Rough figures, taken from calculations and perturbed at random

MgO (Fm-3m), nearest-neighbor pair of Ti on the Mg site and B substituting for Mg; approximate HSE06 (remark: B_Mg–Ti_Mg(-2) has rearranged away from the named sites; the host may rearrange around B_Mg–Ti_Mg(-2); some electrons of B_Mg–Ti_Mg(-2) may be the host's own; B_Mg–Ti_Mg can rearrange into a lower defect; some electrons of B_Mg(-2) may be the host's own); energy released by the reaction B_Mg(-2) + Ti_Mg(0) → B_Mg–Ti_Mg(-2) 1.04 eV
monoclinic HfO2, N_O substitution next to Sr substituting for Hf; approximate HSE06; fixed-charge binding energy for N_O(+1) + Sr_Hf(-2) → N_O–Sr_Hf(-1) 1.36 eV
diamond cubic Si (Fd-3m), one Ni atom in an interstitial position next to substitutional Sn on the Si site; approximate HSE06 (remark: Sn_Si–Ni_i(0) is lower with its parts further apart); binding energy associated with Sn_Si(0) + Ni_i(0) → Sn_Si–Ni_i(0) 0.14 eV
diamond-cubic Ge (Fd-3m), substitutional Sn on the Ge sublattice next to a Li interstitial; approximate HSE06; binding energy of the complex formed via Sn_Ge(0) + Li_i(+1) → Sn_Ge–Li_i(+1) 0.01 eV
α-quartz SiO2 (P3221), C on the O site next to an extra, interstitial F atom; approximate HSE06 (remark: C_O–F_i can rearrange into a lower defect); transition level for 0/-1 relative to the VBM 5.6 eV
4H-SiC (P63mc), Cl_C-P_C pair; approximate HSE06 (remark: Cl_C–P_C(+4) may not be converged); transition level above valence band (+4/+3) 1.39 eV
TiO2 (I41/amd), sulfur migration by the vacancy mechanism, anatase, on O's site, paired with a vacancy of O, charge +2; approximate HSE06; migration barrier (in all three dimensions) 1.83 eV
m-ZrO2, Ga substituting for Zr next to a Nb atom occupying a Zr site; approximate HSE06 (remark: the host may rearrange around Ga_Zr–Nb_Zr(+2)); +2/+1 ionization level above the VBM 0.01 eV